Machine-learning estimates for real and hypothetical materials (not first-principles results).

formula  symmetry  method  imaginary part of the relative permittivity at 633 nm
titanium telluride TiTe  Pm3̄m  ML-r2SCAN  10.2
lanthanum rhodium silicide La₂RhSi₃  P6₃/mmc  ML-r2SCAN  19.4
TiOsHf₆ intermetallic  Pmm2  ML-r2SCAN  22.5
barium ruthenium arsenide BaRu₂As₂  Cm  ML-r2SCAN  15.4
Hf2GaGe3Pd5Rh  R3m  ML-r2SCAN  17.9
manganese iron silicide MnFeSi₂  Fm3̄m  ML-r2SCAN  13.6
Ba2Zn3In4Al  P-4m2  ML-r2SCAN  21.9
Hf₂CSe MAX phase  -  ML-r2SCAN  13.6
Pb₄Ag₃Al intermetallic  P4/mmm  ML-r2SCAN  22.1
copper cobalt platinum selenide CuCo₃Pt₂Se₈  R3̄m  ML-r2SCAN  18.9
Hf2Cu  Pnma  ML-r2SCAN  22.1
Y2Cu3InZn4  P-4m2  ML-r2SCAN  7.5
Zr₇Cu₁₀ intermetallic  Cmce  ML-r2SCAN  20.8
Cs2PaTe3O12  R-3m  ML-r2SCAN  0.1
Pd2Ga9  Pc  ML-r2SCAN  37.4
lanthanum silicide La₃Si₅  Fdd2  ML-r2SCAN  18.2